# ML estimates for materials that may not exist (not simulated directly)

We ran ML-HSE on Gd2Ge2O7 (C2) and found that its electronic polarizability is 15.7 Å³ per formula unit.
We ran ML-HSE on MgIn2Ge3Te2 (C2) and found that its electronic polarizability is 44.2 Å³ per formula unit.
We ran ML-HSE on calcium monoaluminate (P21/m) and found that its electronic polarizability is 7.2 Å³ per formula unit.
We ran ML-HSE on Ba4V2O9 (P-3c1) and found that its electronic polarizability is 29.9 Å³ per formula unit.
We ran ML-r2SCAN+rVV10 and HSE06 on the calcium lead selenide CaPbSe2 (P4/mmm) and found that its electronic polarizability is 20.0 Å³ per formula unit.
When the strontium tin selenide Sr5SnSe6 (C2/m) is calculated with ML-r2SCAN and r2SCAN+rVV10, the electronic polarizability is 52.9 Å³ per formula unit.
When the scandium aluminum oxide Sc5Al27O48 (R3) is calculated with ML-HSE, the electronic polarizability is 54.4 Å³ per formula unit.
We ran ML-HSE on Sr4OS3 (Pmm2) and found that its electronic polarizability is 23.7 Å³ per formula unit.